In7AlP8 (F-43m), neutral In vacancy, under indium-rich conditions by ML-r²SCAN => E_form 4.6 eV
Al0.1875Ga0.8125N/In0.1875Al0.8125N on AlN(0001) by ML-HSE06 + spin-orbit coupling (remark: this method failed a lab check) => ΔEc (In0.1875Al0.8125N relative to Al0.1875Ga0.8125N) 0.0 eV
Li2FeSiTeS3 (Pmc21) by ML-r²SCAN => effective mass (holes) 8 m₀
TaRuSb(100) grown on ZnGa2O4(100) by ML-r²SCAN+rVV10 with HSE06 band edges => ΔEv (TaRuSb relative to ZnGa2O4) 3.3 eV